Rough figures, taken from calculations and perturbed at random.

Going by approximate r2SCAN+rVV10, the ideal work of separation (W_sep) for a cubic TaC (100)/rhombohedral Ge4As2Te7 (0001) junction (remark: this method failed a lab check: work of separation) should be 0.8 J m-2.
In this work, the metastable transition level ε(5+/4+) measured down from the CBM for the C(O)–C(O) complex in HfZrO4 (No. 7, ordered arrangement of the alloy atoms) (remark: a level of C_O–C_O may be missing) at the approximate hybrid DFT (HSE06) level is about 4.2 eV.
If approximate PBE0 is used for the F(O)–Ti(Hf) complex in baddeleyite-type HfO2, the resulting binding energy Eb (F(O)^1+ + Ti(Hf)^1- → (F(O)-Ti(Hf))^0, positive = bound) is 0.80 eV.
For the segregation energy normalized by the number of defects of a Σ3(112) GB in Mo with S segregated to the large-volume substitutional site, approximate r2SCAN (Ansatz, on a learned potential's structure, mesh ang: 32) yields about -1.08 eV.
Question: For the Si0.5Ge0.5/Si(111) heterostructure with an interfacial Ge or Si atom replaced by B (sheet concentration of 0.65×10¹⁴ atoms/cm²) (remark: the alloy is an ordered stand-in), what is the dopant energy at the interface relative to that in bulk Si0.5Ge0.5 in approximate DFT (r2SCAN)? Answer: about 0.0 eV.
For the dopant energy on the In sublattice deep inside In0.5Ga0.5As, relative to the primary interface site for Mg replacing Al, Ga or In at the interface of In0.5Al0.5As grown on (001) In0.5Ga0.5As (sheet concentration of 1.44×10¹⁴ atoms/cm²), the approximate DFT (r2SCAN) value is about 0.10 eV.
The predicted metastable transition level ε(0/1-) measured from the VBM for Ga on Hf's site next to Y on Zr's site in HfZrO4 (Pc, an ordered alloy), using approximate hybrid DFT (HSE06), is about 1.6 eV.
We consider a hexagonal NbN (10-10)/rhombohedral RbErO2 (0001) junction (remark: this method failed a lab check: work of separation), for which the approximate r2SCAN+rVV10 ideal work of separation (W_sep) is 0.10 J m-2.
For the segregation energy normalized by the number of defects for the Σ5(210) GB of Ir (2-fold cell) interstitially co-doped with P at position 1 and B at position 2, the approximate DFT (r2SCAN) value is about -1.89 eV.
Density functional theory with approximate DFT (r2SCAN) puts the transition level ε(3+/2+) measured from the VBM for the N(C)–O(C) complex in 3C-SiC at about 0.95 eV.
